Estimates, from a fitted model

# ML-estimated high-frequency dielectric constant
ordered PtSe₀.₂₅S₀.₇₅ 11.4
RbPd₂I₅ 5.8
Hg₃MoW₂S₉ 8.8
Ce₂CdSe₄ 6.3
KEr(CrO₄)₂ 3.69
CoBr 4.90
CeGaO₃ 4.34
Ti₀.₈₀₅₆Zr₀.₂₀₁₄S₂ 13.4
CdAg2SnS4 6.1
H₁.₉C₃I₀.₁N₂Cl₂ 3.27
KSrF₃ (Pm3̄m) 1.91
CdTe₀.₇₅S₀.₂₅ 6.8
CoSO₃ 3.41
TbBiO₃ 5.1
ordered ErSe₁.₅S₄.₅ 6.1
Na4ZnAs2 5.6